These calculated values have been blurred a little, so none is exact.

The entry for S_C-P_C in 4H-silicon carbide (P63mc) records the approximate DFT-r2SCAN transition level above valence band (+3/+2) as about 1.78 eV.
The top of the highest hop in which the guest moves that approximate DFT-HSE06 assigns to vacancy-mediated Cl diffusion on the O sublattice in corundum alumina (+1 charge state) (remark: At the highest saddle the closed shell isn't the lowest electronic state) is 4.99 eV.
At the approximate DFT-HSE06 level, the migration barrier (in all three dimensions) for He diffusing interstitially in bixbyite indium oxide (neutral) is 1.1 eV.
Modelling Al in place of Ge or Si at the interface of Si0.5Ge0.5 on Si(110) (1.19×10¹⁴ per cm²) (remark: the alloy is an ordered stand-in) with approximate DFT-HSE06, one finds that the segregation energy (from the interior of Si) is about -0.40 eV.
